Q: What does ML-r²SCAN+rVV10 give for orthorhombic P₂O₅ (100) on top of cubic InSb (111)A?
A: The potential step due to the interface dipole is -0.16 eV.

Task: estimate the ML-r²SCAN+rVV10 result for rock-salt LiF (100) on top of SiO₂ (100) (I4̄2d).
Answer: potential step due to the interface dipole -3.03 eV

Task: estimate the ML-r²SCAN+rVV10 result for R-3m NiBr2(0001) on F-43m BeS(111)B.
Answer: potential step due to the interface dipole -0.79 eV

Q: What does ML-r²SCAN+rVV10 give for trigonal MgAl₂C₂ (101̄1) on top of cubic BaSnO₃ (100), lattice match 3?
A: The potential step due to the interface dipole is 0.04 eV.

Q: What does ML-r²SCAN+rVV10 give for tetragonal LaCuOS (001) on top of cubic AlP (100)?
A: The potential step due to the interface dipole is -1.03 eV.

Q: What does ML-r²SCAN+rVV10 give for tetragonal ThOS (001) on top of rock-salt MgO (100)?
A: The potential step due to the interface dipole is 0.28 eV.

Task: estimate the ML-r²SCAN+rVV10 result for monoclinic Pd₇Se₂ (101̄) on top of cubic BaSnO₃ (100).
Answer: potential step due to the interface dipole 0.29 eV

Q: What does ML-r²SCAN+rVV10 give for rhombohedral Ni₃S₂ (101̄1) on top of tetragonal CaMoO₄ (001)?
A: The potential step due to the interface dipole is 0.25 eV.

Q: What does ML-r²SCAN+rVV10 give for cubic CoAl (110) on top of tetragonal AgLaOS (001), lattice match 2?
A: The potential step due to the interface dipole is 0.77 eV.

Task: estimate the ML-r²SCAN+rVV10 result for hexagonal InN (112̄0) on top of tetragonal Tb₂O₂Te (103).
Answer: potential step due to the interface dipole 0.55 eV

Task: estimate the ML-r²SCAN+rVV10 result for hexagonal WS₂ (0001) on top of hexagonal BaAgSb (101̄2), lattice match 2.
Answer: potential step due to the interface dipole 0.96 eV

Q: What does ML-r²SCAN+rVV10 give for Pnma SnSe(100) on P-6m2 GaSe(0001)?
A: The potential step due to the interface dipole is 0.06 eV.

Q: What does ML-r²SCAN+rVV10 give for cubic Mg₂Ge (111) on top of hexagonal MoTe₂ (0001)?
A: The potential step due to the interface dipole is -0.89 eV.

Q: What does ML-r²SCAN+rVV10 give for hexagonal Ti₃Se₄ (101̄0) on top of rhombohedral RbErO₂ (101̄4)?
A: The potential step due to the interface dipole is 2.75 eV.

Q: What does ML-r²SCAN+rVV10 give for Pnma Ni3B(011) on P63/mmc GaS(0001)?
A: The potential step due to the interface dipole is 0.40 eV.

Q: What does ML-r²SCAN+rVV10 give for Fm-3m BaO(100) on R-3c LaAlO3(01-12)?
A: The potential step due to the interface dipole is -0.63 eV.

Task: estimate the ML-r²SCAN+rVV10 result for cubic ZrRh₃ (100) on top of rhombohedral RbYS₂ (112̄0), lattice match 2.
Answer: potential step due to the interface dipole 2.12 eV

Q: What does ML-r²SCAN+rVV10 give for Fm-3m YH2(111) on Fm-3m GeTe(111)?
A: The potential step due to the interface dipole is -1.32 eV.

Q: What does ML-r²SCAN+rVV10 give for tetragonal BaCu₂O₂ (001) on top of trigonal HfS₂ (0001)?
A: The potential step due to the interface dipole is -2.00 eV.

Q: What does ML-r²SCAN+rVV10 give for Fm-3m VN(100) on Fddd Sc2Se3(111)?
A: The potential step due to the interface dipole is -0.84 eV.

Q: What does ML-r²SCAN+rVV10 give for tetragonal KN₃ (001) on top of hexagonal CaAgAs (101̄0), lattice match 2?
A: The potential step due to the interface dipole is -0.19 eV.

Q: What does ML-r²SCAN+rVV10 give for monoclinic Ga₂O₃ (100) on top of rhombohedral AlF₃ (101̄1)?
A: The potential step due to the interface dipole is -2.34 eV.

Task: estimate the ML-r²SCAN+rVV10 result for WC-type MoP (101̄0) on top of Nd₂Al₂O₇ (110) (Fd3̄m).
Answer: potential step due to the interface dipole 1.20 eV

Task: estimate the ML-r²SCAN+rVV10 result for fcc Pt (100) on top of hexagonal MoSe₂ (0001).
Answer: potential step due to the interface dipole 1.04 eV